{"compound": "Er4Ge2SSe7", "space_group": "C2", "system": "calculated at 300 K", "method": "ML-r2SCAN+rVV10", "heat-capacity-weighted mean anharmonic linewidth relative to frequency (%)": 3.59}
{"compound": "Mn2Rh3ScGa4", "space_group": "P-4m2", "method": "ML-DFT (r2SCAN)", "elastic modulus c11 [GPa]": 185}
{"compound": "La2Ag5In intermetallic", "space_group": "Cmcm", "method": "ML-DFT (r2SCAN)", "localised surface plasmon Q factor (−ε1/ε2) for 633 nm light": 0.63}
{"compound": "Ba3GeMgN4", "space_group": "Pnna", "method": "ML-DFT (r2SCAN)", "me*[001] [m_0]": 0.52}
{"compound": "Zr3Ti3Mn2O16", "space_group": "P3m1", "method": "ML-r2SCAN+U", "minimum lattice contribution to the thermal conductivity [W/(m K)]": 1.74}
{"compound": "lanthanum cobalt titanium sulfide La2CoTiS5", "space_group": "Pnnm", "system": "calculated at 300 K", "method": "ML-DFT (r2SCAN)", "median group velocity of heat-carrying phonons [km/s]": 2.52}
{"compound": "AsFeSi4", "space_group": "P4/mcc", "method": "ML-DFT (r2SCAN)", "net magnetization [T]": 0.004}
{"compound": "Sr2YTaO6", "space_group": "R-3m", "method": "ML-DFT (r2SCAN)", "predicted band-gap energy (incl. SOC) [eV]": 3.85}